A fitted model's guesses for possibly hypothetical materials (not first-principles results)

[ML-r2SCAN with HSE06 band edges] LaB6 on AlSb(001) (remark: this method failed a lab check): barrier height Φ_Bn = 1.0 eV
[ML-r2SCAN with HSE06 band edges] MgY on SiGe(001) (remark: this method failed a lab check): barrier height Φ_Bn = 0.3 eV
[ML-r2SCAN with HSE06 band edges] YPt3–AlN (000-1) interface (remark: this method failed a lab check): barrier height Φ_Bn = 2.9 eV
[ML-r2SCAN with HSE06 band edges] Ti3Au–α-Ga2O3 (0001) interface (remark: this method failed a lab check): barrier height Φ_Bn = -0.1 eV
[ML-r2SCAN with HSE06 band edges] YIn3–ZnS (110) interface (remark: this method failed a lab check): barrier height Φ_Bn = 1.1 eV
[ML-r2SCAN with HSE06 band edges] CoAs–Si (111) interface, with interfacial In (remark: this method failed a lab check): barrier height Φ_Bn = 0.5 eV
[ML-r2SCAN with HSE06 band edges] YZn12–Si (110) interface (remark: this method failed a lab check): barrier height Φ_Bn = 0.5 eV
[ML-r2SCAN with HSE06 band edges] CaBi2 on c-BN(110) (remark: this method failed a lab check): barrier height Φ_Bn = 2.0 eV
[ML-r2SCAN with HSE06 band edges] ScPd–AlAs (110) interface (remark: this method failed a lab check): barrier height Φ_Bn = 0.7 eV
[ML-r2SCAN with HSE06 band edges] ScCo–In2AsP (001) interface (remark: this method failed a lab check): barrier height Φ_Bn = -0.3 eV
[ML-r2SCAN with HSE06 band edges] FeB4–GaP (001) interface (remark: this method failed a lab check): barrier height Φ_Bn = 1.2 eV
[ML-r2SCAN with HSE06 band edges] Hf5Ga3–AlAs (001) interface (remark: this method failed a lab check): barrier height Φ_Bn = 0.7 eV
[ML-r2SCAN with HSE06 band edges] Zr2Cu–β-Ga2O3 (010) interface (remark: this method failed a lab check): barrier height Φ_Bn = 0.1 eV
[ML-r2SCAN with HSE06 band edges] Rh2Sn on AlGaN2(0001) (remark: this method failed a lab check): barrier height Φ_Bn = 1.7 eV
[ML-r2SCAN with HSE06 band edges] Ti2Cu3 on Cd2SeTe(110) (remark: this method failed a lab check): barrier height Φ_Bn = -0.3 eV
[ML-r2SCAN with HSE06 band edges] Au5Sn–AlAs (001) interface (remark: this method failed a lab check): barrier height Φ_Bn = 1.1 eV